Estimates for ideal, clean interfaces

tetragonal CoGa3(111) covered by tetragonal Ta2Ni(110) / estimated r²SCAN+rVV10 / W_sep: 4.1 J/m2
chromium(110) in contact with barium sulfate (100) / estimated r²SCAN+rVV10 (remark: this method failed a lab check: a work of adhesion's change between two substrates) / W_sep: 0.87 J/m2